Q: What does ML-HSE06 give for BaSr3Zr4O12 (space group Pm)?
A: The predicted band gap is 5.2 eV.

Q: What does ML-HSE06 give for NaSnP (space group P6_3mc)?
A: The predicted band gap is 1.2 eV.

Task: estimate the ML-HSE06 result for CoN2O2F4 (space group P-1).
Answer: predicted band gap 2.7 eV

Task: estimate the ML-HSE06 result for CsHgHF6 (space group Cm).
Answer: predicted band gap 2.1 eV